# Predictions of a model fitted to DFT for known or invented materials

We ran ML-r2SCAN+rVV10 on LaRhSe3 (Pnma) and found that its effective mass of electrons is 0.7 mₑ.